formula, space group, functional, spin polarisation of current [%]
spinel TiCrCuS4, "Imma, #74", ML-r²SCAN, 71